{"formula": "N10NaSc7Zr2", "sg": "R3m", "xc": "ML-LDA", "bulk modulus [GPa]": 196}
{"formula": "K3TaO4", "sg": "C2/c", "xc": "ML-r2SCAN+rVV10", "bulk modulus [GPa]": 37.5}
{"formula": "ordered La2In0.75Ga0.25", "sg": "Cmc21", "xc": "ML-r2SCAN", "bulk modulus [GPa]": 37.8}
{"formula": "MgNiSi2O6", "sg": "C2/c", "xc": "ML-r2SCAN+U", "bulk modulus [GPa]": 137}
{"formula": "Ba3Bi2S7", "sg": "C2/m", "xc": "ML-r2SCAN+rVV10", "bulk modulus [GPa]": 38.8}
{"formula": "LiSn26Ti13", "sg": "C2/c", "xc": "ML-r2SCAN", "bulk modulus [GPa]": 85}
{"formula": "BaMn2O4", "sg": "I41/a", "xc": "ML-r2SCAN+U", "bulk modulus [GPa]": 105}
{"formula": "Se2SnSr", "sg": "C2/c", "xc": "ML-r2SCAN+rVV10", "bulk modulus [GPa]": 41.6}